Surrogate-model predictions

bulk 2H-MoS2, single Zn atom replacing Mo and the In_Mo substitutional defect side by side / estimated HSE06 (remark: shallow levels aren't counted) / -1/-2 level, VBM-referenced: 0.46 eV